Estimates, from a fitted model

# ML-estimated band gap [electron volts]; ML-estimated highest optical mode frequency [cm⁻¹]
Zr₂Co₃S₅Cl₄: 1.8 433
FeN₂SeS₂Cl₅: 2.3 1133
LaVP₅O₁₆: 3.1 1323
CdSe₀.₀₈Te₀.₉₂: 1.4 164
Hg₅Ge₂Se₈S: 1.2 345
RbYbI4O12: 3.3 865
Re₀.₀₀₅MoS₁.₉₉₅: 1.8 461
In₀.₉₁₇₇Cr₀.₀₀₉₃Se: 1.2 221
Pr₁.₉La₀.₁Ru₂O₇: 0.27 670
Cu₁.₇Co₀.₃O (No. 224): 2.3 619
Ta₃TeCl₁₇: 2.6 429
Cs₂AgBi₀.₄Sb₀.₆Br₆: 2.1 189
HgS₀.₉₉Se₀.₀₁O₄: 4.1 1152
V₂Tl₄Se₁₁: 1.1 364
ZrNCl₀.₀₃I₀.₉₇: 2.2 653
CsZnSbS4: 2.6 414
NdRhS₃: 1.0 358
InHo₃S₆: 2.1 349
Nd3Fe5Se12: 0.43 265
CeHo₀.₀₈Er₀.₉₂S₃: 1.3 320
BaCdGeSe₄: 2.6 297
Bi0.98Na0.02FeO3: 2.2 642
Pb₀.₄₆Sr₀.₅₄S: 1.9 224
Ba0.9Sr0.1F2: 10.3 295
Na0.1K0.9ReO4: 4.3 982
YCa2.82Sr0.18P3: 1.4 324
CaMg₁.₈₇Zn₀.₁₃N₂: 3.2 565
Na0.4K0.6AsS2: 2.3 402
Pr₄(SiS₄)₃: 3.1 558
Al₀.₇₁Y₀.₂₉N: 4.1 809
Cs₄Hg₀.₉₇Cd₀.₀₃Se₄HS₀.₅: 1.9 957
MgSnP₂: 1.9 370